iridium (space group Fm-3m, #225), Ir_{i} migration, path: the easiest
functional: ML-r²SCAN on a learned potential's paths
migration barrier: 0.83 eV

BaS3Y2 (space group P-3m1, #164), S_{i} migration, path: the easiest
functional: ML-r²SCAN on a learned potential's paths
migration barrier: 0.67 eV

TlAl3P4 (space group P-43m), Al migration by the interstitial mechanism, charge: 3, path: the easiest
functional: ML-HSE06 on a learned potential's paths
migration barrier: 1.62 eV

ordered In0.25Ga0.75N (space group Cm, #8), Ga_{i} migration, ion charge: 3, path: the easiest
functional: ML-HSE06 on a learned potential's paths
migration barrier: 0.86 eV

scandium sesquisulfide (space group R-3c, #167), vacancy-mediated Sc self-diffusion, ion charge: 3, path: the easiest
functional: ML-HSE06 on a learned potential's paths
migration barrier: 1.33 eV

Br9CaP4 (space group P4/n, #85), vacancy-mediated Ca self-diffusion, ion charge: 2, path: the easiest
functional: ML-HSE06 on a learned potential's paths
migration barrier: 1.19 eV

InO3Sc (space group P6_3cm, #185), vacancy-mediated Sc self-diffusion, ion charge: 3, path: the easiest
functional: ML-HSE06 on a learned potential's paths
migration barrier: 2.28 eV

NiTeO4 (space group P2/c), O migration by the vacancy mechanism, charge: -2, path: the easiest
functional: ML-r²SCAN+U on a learned potential's paths
migration barrier: 1.19 eV

VO2 (space group P6222), O migration by the vacancy mechanism, path: the easiest
functional: ML-r²SCAN on a learned potential's paths
migration barrier: 0.50 eV

Ba3Bi4KO12 (space group Pmm2, #25), vacancy-mediated O self-diffusion, path: the easiest
functional: ML-r²SCAN+U on a learned potential's paths
migration barrier: 0.94 eV

CaPt2P2 (space group I4/mmm), Ca migration by the vacancy mechanism, path: the easiest
functional: ML-r²SCAN on a learned potential's paths
migration barrier: 2.74 eV

Hf12SiGe3 (space group P63/mcm), Hf migration by the interstitial mechanism, path: the easiest
functional: ML-r²SCAN on a learned potential's paths
migration barrier: 0.48 eV

tin sesquiselenide (space group Pnma, #62), vacancy-mediated Se self-diffusion, ion charge: -2, path: the easiest
functional: ML-HSE06 on a learned potential's paths
migration barrier: 0.74 eV

CsTe3TmZn (space group Cmcm, #63), vacancy-mediated Tm self-diffusion, ion charge: 1, path: the easiest
functional: ML-r²SCAN+rVV10 on a learned potential's paths
migration barrier: 1.69 eV

Ta3Ru (space group Fm-3m), Ta migration by the interstitial mechanism, path: the easiest
functional: ML-r²SCAN on a learned potential's paths
migration barrier: 0.35 eV

Bi2CTi2 (space group R-3m, #166), Bi_{i} migration, path: the easiest
functional: ML-r²SCAN on a learned potential's paths
migration barrier: 0.24 eV

Gd4Zr3O12 (space group P-1), Gd migration by the vacancy mechanism, charge: 3, path: the easiest
functional: ML-HSE06 on a learned potential's paths
migration barrier: 2.84 eV

Cu2HfMg (space group P4/mmm, #123), Cu_{i} migration, path: the easiest
functional: ML-r²SCAN on a learned potential's paths
migration barrier: 0.14 eV

GaAlP2 (space group I-42d), Al migration by the interstitial mechanism, charge: 3, path: the easiest
functional: ML-r²SCAN on a learned potential's paths
migration barrier: 1.25 eV

nickel(II) chromate (space group P2/c, #13), vacancy-mediated O self-diffusion, ion charge: -2, path: the easiest
functional: ML-r²SCAN+U on a learned potential's paths
migration barrier: 0.86 eV

Al4NiO8Zn (space group P4mm, #99), vacancy-mediated O self-diffusion, ion charge: -2, path: the easiest
functional: ML-r²SCAN on a learned potential's paths
migration barrier: 1.32 eV

LiMnP (space group Pnma, #62), Li_{i} migration, ion charge: 3, path: the easiest
functional: ML-r²SCAN+rVV10 on a learned potential's paths
migration barrier: 0.44 eV

LiPaO3 (space group R3c), Li migration by the interstitial mechanism, charge: 1, path: the easiest
functional: ML-r²SCAN on a learned potential's paths
migration barrier: 0.60 eV

PbZrWO6 (space group P-31c), O migration by the vacancy mechanism, charge: -2, path: the easiest
functional: ML-HSE06 on a learned potential's paths
migration barrier: 1.07 eV